# A fitted model's guesses (not calculations)

ML-r2SCAN+rVV10 run on melt-quenched amorphous Ag0.05Ge0.13Te0.82 (remark: a learned potential made the glass) finished: Young's modulus of elasticity = 22.2 GPa
ML-r2SCAN+rVV10 run on melt-quenched amorphous Si0.48B0.18Se0.34 (remark: a learned potential made the glass) finished: Young's modulus of elasticity = 55 GPa